Crystal & Symmetry & Case & Theory & Phonon thermal conductivity of the isotopically pure crystal [W/m-K] \\
\hline
YHfSbO₆ & P3̄1c, No. 163 & at T = 300 K & ML-r2SCAN & 9.0 \\